Predictions of a model fitted to DFT for materials that may not exist (not simulated directly).

| crystal | symmetry | case | method | remark | result |
|---|---|---|---|---|---|
| BaNpCuSe<sub>3</sub> | Cmcm | - | ML-HSE06 | - | predicted band gap 1.23 eV |
| BaYGe<sub>2</sub> | C2/m | - | ML-r2SCAN | - | shear modulus 32.7 GPa |
| amorphous Si53B47 oxynitride with 33% N | - | - | ML-r²SCAN with HSE06's shift | a learned potential made the glass; this method failed a lab check | predicted Tauc gap 5.37 eV |
| amorphous Zr36W35Bi29 oxide | - | - | ML-r²SCAN+rVV10 | a learned potential made the glass | formation energy -2.53 eV/atom |
| Ni3Be on amorphous Al2O3 with 2 O/nm² between them | - | - | ML-r2SCAN | a learned potential made the glass | unrelaxed work of separation 2.17 J/m² |
| Cs<sub>2</sub>MgZrTe<sub>4</sub>(11-2) surface | C2/c | - | ML-r²SCAN+rVV10 | - | surface energy 0.27 J/m² |
| ZrSnSe<sub>4</sub> | P-3m1 | - | ML-HSE06+D3 | - | formation energy -0.95 eV per atom |
| ScFeBC | P4/nmm | - | ML-r2SCAN | - | resistivity at 300 K 27.9 μΩ cm |
| Ca2ScMoO6 | P21/c | - | ML-r²SCAN+U | - | mean electron effective mass 1.13 electron masses |
| PbF<sub>2</sub> | P6<sub>3</sub>mc | - | ML-r²SCAN+rVV10 | - | mean electron effective mass 0.74 electron masses |
| a-Te-S-Ge (29 at.% S and 27 at.% Ge, balance Te) | - | - | ML-r²SCAN+rVV10 | a learned potential made the glass | formation energy -0.08 eV/atom |
| KMoS<sub>2</sub> | I-4m2 | - | ML-r2SCAN | - | bulk modulus 64 GPa |
| Sn2SeS3 | Pmn21 | (010) surface, from the bulk band edges | ML-HSE06 | - | ionization potential 7.11 eV |
| Nd<sub>4</sub>GeO<sub>8</sub> | Pnma | Zr dopant on a Ge site (ZrGe) | ML-r²SCAN with HSE06 band edges | further charges may be stable; 4f levels left out | transition level above valence band (+1/0) 0.63 eV |
| Sc<sub>3</sub>Fe<sub>3</sub>Co<sub>12</sub>Ni<sub>3</sub>Ir(01-18) surface | R-3m | - | ML-PBEsol | - | surface energy 2.54 J/m² |
| KNaZn<sub>2</sub>P<sub>2</sub> | P-3m1 | Zn vacancy (VZn) | ML-HSE06 | further charges may be stable | transition level above valence band (0/-1) 0.25 eV |
| Sc4CS3 | P2/c | (11-1) surface | ML-r2SCAN | - | work function 2.84 eV |
| ZnSb<sub>2</sub>F<sub>8</sub> | C2/m | - | ML-r²SCAN+rVV10 | - | hole mass 2.61 m_e |
| C<sub>19</sub>H<sub>15</sub>NO<sub>2</sub>S | P-1 | neutral O vacancy (VO), O-rich limit | ML-r²SCAN+rVV10 | - | formation energy 2.56 eV |
| Al<sub>4</sub>In<sub>3</sub>Pb<sub>3</sub>(11-20) surface | P3m1 | - | ML-r2SCAN | - | surface energy 0.42 J/m² |
| ordered MgTe<sub>0.75</sub>S<sub>0.25</sub> | Pmn2<sub>1</sub> | Te vacancy (VTe) | ML-DD-RSH-CAM | further charges may be stable | transition level above valence band (0/-1) 3.50 eV |
| NbZn<sub>3</sub> deposited on Ge(110) | - | - | ML-r2SCAN | - | interface energy 0.95 J/m² |
| KLiUSe<sub>3</sub> | Cmcm | - | ML-r²SCAN+rVV10 | - | mean electron effective mass 5.8 electron masses |
| cubic SrTiO<sub>3</sub>(100) deposited on tetragonal CuGaSe<sub>2</sub>(110) | - | - | ML-r²SCAN+rVV10 with HSE06 band edges | - | valence offset (film less substrate) -2.17 eV |
| Ba5Bi2S2 | Cmc21 | (100) surface, from the bulk band edges | ML-HSE06 | - | ionization potential 3.32 eV |
| Hf3Al6GaNi39 | C2/m | (20-1) surface | ML-r2SCAN | - | adsorption energy of F by r2SCAN -1.55 eV |
| AcPt<sub>2</sub>Sn<sub>4</sub> | Pnma | - | ML-r2SCAN | - | shear modulus 36.6 GPa |
| Sr<sub>2</sub>LaO<sub>3</sub> | C2/m | - | ML-r2SCAN | - | predicted band gap 0.00 eV |
| Ge–SiGe (21.875% Ge) heterointerface on Si(110) | - | - | ML-HSE06 with spin–orbit coupling | this method failed a lab check | hole barrier from the first layer into the second 0.86 eV |
| BaLi<sub>2</sub>S<sub>2</sub> | I4/mmm | - | an ML model of an optimally tuned hybrid with spin-orbit coupling | - | predicted band gap 3.85 eV |
| BaRu<sub>3</sub>Sn(121) surface | Imma | - | ML-r2SCAN | - | work function 3.36 eV |
| CuIn<sub>3</sub>As<sub>2</sub>Se<sub>2</sub> | P-4m2 | Cu-on-In antisite defect (CuIn), in the growth limit that most favours this defect | ML-r²SCAN+rVV10 with HSE06 band edges | further charges may be stable | formation energy with Fermi level in mid gap 1.21 eV |